At the ML-r²SCAN+rVV10 shifted to the HSE06 gap level, Cs4Ta2CoS3Cl11 (P41) shows a direct-transition absorption coefficient α(589 nm) of 0.0 per μm.
According to ML-r²SCAN+rVV10 shifted to the HSE06 gap, RbPaP<sub>2</sub> (R-3m, no. 166) has a direct-transition absorption coefficient α(589 nm) of 3.0 per μm.